Crystal & Space group & System & Theory & Surface energy [J/m2] \\
\hline
RhRe & R-3m & (01-12)-oriented surface & ML-r2SCAN & 2.86 \\